ML estimates for real and hypothetical materials

[ML-GW (G₀W₀@r2SCAN)] Ba2La2MgMo2O12 in R-3: predicted band gap = 4.29 eV
[ML-DFT (r2SCAN)] Al17Ga12 in I-43m, (110) facet: surface energy = 0.70 J/m2